Surrogate-model predictions

[estimated r2SCAN] SiC (space group F-43m), sulfur migration by the vacancy mechanism, 3C, on C's site, paired with a vacancy of C, charge 0: long-range migration barrier = 4.19 eV
[estimated r2SCAN] BAs (space group F-43m), Hf hopping via vacancies, zinc-blende, on B's site, paired with a vacancy of B, charge -2: migration barrier = 3.72 eV
[estimated r2SCAN] YF3 (space group Pnma), 0 state of mobile interstitial Pt, orthorhombic: diffusion barrier = 1.09 eV
[ML-predicted r2SCAN] zinc-blende ZnTe, Ge on interstitial sites [+2]: diffusion barrier = 0.96 eV
[surrogate r2SCAN] ZrSiO4 (space group I41/amd), Pd migration by the interstitial mechanism, zircon-type, charge +2: migration energy = 0.81 eV
[surrogate r2SCAN] zinc-blende InP, Cl_P-V_P pair in charge state +3: hopping barrier for long-range diffusion = 2.22 eV
[ML-r2SCAN] ZnS (space group F-43m), +3 state of diffusing As interstitials, zinc-blende: long-range migration barrier = 1.31 eV
[surrogate HSE06] Ga2O3, diffusing Se interstitials [+6], β-phase: migration barrier = 2.18 eV
[ML-estimated r2SCAN] tetragonal SrTiO3, interstitial Ge atom with charge 0: migration barrier = 0.99 eV
[ML-predicted HSE06] In2O3, interstitial Cl atoms with charge +3, bixbyite: migration barrier = 1.81 eV
[ML-r2SCAN] SnO (space group P4/nmm), mobile interstitial Ge carrying total charge 0, tetragonal: kinetic barrier to long-range diffusion = 0.74 eV
[estimated r2SCAN] Si (space group Fd-3m), migration of interstitial tungsten, diamond-cubic, charge +2: diffusion barrier = 1.62 eV
[ML-predicted hybrid DFT (HSE06)] hexagonal La2O3, interstitial vanadium diffusion, q=+1: migration barrier = 1.28 eV
[ML-estimated r2SCAN] zinc-blende GaSb, Br interstitial in charge state +1: migration barrier = 0.95 eV
[ML-estimated HSE06] diamond, Sb_int carrying total charge -1: energy barrier for diffusion (excluding formation) = 5.8 eV
[ML-estimated r2SCAN] ZrO2 (space group P21/c), interstitial Mo atoms in charge state +1, monoclinic: diffusion barrier = 2.7 eV